Estimates, from a fitted model

# ML-estimated forbidden gap [eV]; ML-estimated modulus of compression [GPa]; ML-estimated formation enthalpy [eV per atom]; ML-estimated thermal conductivity λ [W/(m K)]; ML-estimated Debye temperature θ_D [K]
Al₂Sr₃Se₂S₄ (space group R3̄m) = 3.22 43.6 -1.93 1.18 252
RuSi₀.₅₆Ge₀.₄₄ = 0.21 198 -0.53 6.7 433
BiV₂GdSe₈ = 0.54 44.6 -0.85 0.89 189
Lu₃Mo₀.₂Nb₀.₈O₇ (space group Fm3̄m) = 3.25 150 -3.54 1.16 408
RbSbS₆Se₂ = 2.06 14.8 -0.37 0.76 171
BaAg2Te1.25Se0.75 = 1.39 41.9 -0.94 0.413 157
Zr₀.₂MgC₀.₈O₃ = 5.94 120 -2.53 4.56 631
Ga₃AsS₃ = 2.29 47.8 -0.82 2.67 298
Rb₁.₀₆Ag₀.₉₄ZnSnTe₄ = 0.78 19.8 -0.51 0.432 148
In₀.₁Ga₀.₈₇As₀.₉P₀.₁₃ = 1.44 73 -0.41 6.5 330
Ba2Al0.7In0.3SbTe5 (space group Pnma) = 1.09 30.1 -1.09 0.414 164
Cs4CoSb2Cl12 (space group C2/m) = 2.39 15.5 -1.60 0.408 151
Sr₃As₅I₃O₁₁ = 3.50 36.5 -1.88 1.63 245
RbNdZnTe3 (space group Cmcm) = 1.75 21.1 -1.24 0.86 154
Ti₀.₃V₀.₇S = 0.04 118 -1.26 5.1 472
Sn₀.₁Ga₀.₉N = 2.91 184 -0.63 24.4 592
Er₀.₂Tl₀.₈Te = 0.32 27.6 -0.57 0.84 125
Lu0.68Tm0.32AsO4 = 5.53 147 -2.68 7.1 427
Rb0.4Ag1.6Mn3FeO8 = 1.18 153 -1.63 2.28 409
CaRb₂Se₂O₆ = 5.25 36.9 -1.89 1.33 283
Na₂B₂GeS₆ = 3.08 20.6 -0.79 1.79 260
Cs₂Na₀.₉₂Rb₀.₀₈ErCl₆ = 7.08 21.4 -2.50 0.73 189
Ta₄Te₆I₂SeO₂₉ = 3.33 47.6 -1.69 1.70 280
Cd₄GeS₅.₅₂O₀.₄₈Co₀.₀₀₅ (space group Cc) = 2.52 48.9 -0.73 1.57 225
Sn₆Cu₃La₆As₂O₂₉ = 2.97 116 -2.43 2.27 393
GaN₀.₉₈C₀.₀₂ = 3.29 205 -0.72 91 631
SrZnSSe = 2.87 54 -1.61 1.38 273
Rb1.94Cs0.06HfCl4Br2 = 4.40 14.5 -2.17 0.63 150
BaNdTlCuS5 = 1.50 50 -1.36 0.77 238
NbCuCl₀.₁O₃F₀.₉ (space group P1̄) = 2.54 89 -2.27 2.33 384
CuCl₀.₀₂F₁.₉₈ = 3.77 74 -1.86 3.51 360
Al3Sn3Bi3N4O18 = 3.04 94 -1.61 2.09 367